Estimates for ideal, clean interfaces

FeSn(0001) on MgAg(110) / ML-r2SCAN+rVV10 / ideal work of separation: 2.36 J/m^2
NdTe(100) on ZnTe(110) / ML-r2SCAN+rVV10 (remark: this method failed a lab check: work of separation) / ideal work of separation: 0.56 J/m^2
Fd-3m ScNi2(110) on P213 RuSi(110) / ML-r2SCAN+rVV10 (remark: this method failed a lab check: work of separation) / ideal work of separation: 5.12 J/m^2
SrCu2O2(100) on PbO(100) / ML-r2SCAN+rVV10 / ideal work of separation: 0.56 J/m^2
Pt(110) on In(001) / ML-r2SCAN+rVV10 / ideal work of separation: 3.72 J/m^2
LaS(100) on YB2(11-20) / ML-r2SCAN+rVV10 / ideal work of separation: 1.52 J/m^2
LuRh2(111) on Fe(111) / ML-r2SCAN+rVV10 / ideal work of separation: 3.6 J/m^2
Pt5Se4(001) on YB12(110) / ML-r2SCAN+rVV10 / ideal work of separation: 2.03 J/m^2
V(110)/TiSi(001) / ML-r2SCAN+rVV10 (remark: this method has passed no lab check, and failed one on pairs that react) / ideal work of separation: 4.16 J/m^2
Ti2InN(0001) on NbSe2(0001) / ML-r2SCAN+rVV10 / ideal work of separation: 2.96 J/m^2
AlF3(11-20) on Sr3SiO(100) / ML-r2SCAN+rVV10 / ideal work of separation: 0.8 J/m^2
MgPd(111) on Rh2P(100) / ML-r2SCAN+rVV10 / ideal work of separation: 3.19 J/m^2
KCuO2(010) on NaBr(100) / ML-r2SCAN+rVV10 / ideal work of separation: 0.2 J/m^2
I4/mmm MoSi2(001) on Ia-3 Sc2O3(100) / ML-r2SCAN+rVV10 (remark: this method failed a lab check: work of separation) / ideal work of separation: 1.61 J/m^2
F-43m BP(110) on F-43m ZnTe(110) / ML-r2SCAN+rVV10 / ideal work of separation: 0.72 J/m^2
Ta2N(0001) on Nb2AlC(0001) / ML-r2SCAN+rVV10 / ideal work of separation: 5.99 J/m^2
I-4 Zr3Te(100) on Fm-3m VN(100) / ML-r2SCAN+rVV10 / ideal work of separation: 2.42 J/m^2
Hf3AlN(010) on Co2AlSi2(0001) / ML-r2SCAN+rVV10 / ideal work of separation: 4.19 J/m^2
AgAlTe2(101) on RuSi(110) / ML-r2SCAN+rVV10 / ideal work of separation: 1.18 J/m^2
Fm-3m NiSi2(110) on Cmc21 SrBi2Ta2O9(100) / ML-r2SCAN+rVV10 (remark: this method failed a lab check: work of separation) / ideal work of separation: 1.59 J/m^2
La2O2S(0001) on CaS(100) / ML-r2SCAN+rVV10 / ideal work of separation: 0.56 J/m^2
tetragonal ZrO2(001) on ZnAs2(100) / ML-r2SCAN+rVV10 / ideal work of separation: 0.45 J/m^2
ScAl3(111) on AlAs(110) / ML-r2SCAN+rVV10 (remark: this method failed a lab check: work of separation) / ideal work of separation: 1.39 J/m^2
PbTe(100) on PbBrF(001) / ML-r2SCAN+rVV10 / ideal work of separation: 0.24 J/m^2